Values estimated by a neural network for materials that may not exist.

Formula, Symmetry, Theory, Remark, Result
Ra3Al2WO9, P-3m1, ML-r2SCAN, -, ε(0) 24.3
Cmcm TiSi2(021) on Cmce BaSiN2(010), -, ML-r²SCAN+rVV10 with HSE06 band edges, this method failed a lab check, Schottky barrier to the conduction band 3.77 eV